crystal	space group	system	theory	result
tetragonal TaLa	P4/nmm, no. 129	(001) surface	an ML model of the study of adsorption in HSE06+D4 (starting from r2SCAN's structures)	ΔE_ads of H (HSE06-D4) -0.76 eV
tetragonal Sc2Ir5ZnC2	P4/mbm, no. 127	(110) surface	ML-RPBE	oxygen adsorption energy calculated with the RPBE functional -0.70 eV
hexagonal BeNi3O4	P-62c, no. 190	(10-12) surface	ML-RPBE	oxygen adsorption energy calculated with the RPBE functional 1.18 eV
cubic Rh4SnSb12	Im-3, no. 204	(110) surface	ML-RPBE	ΔE_ads(CO) at the RPBE level -1.05 eV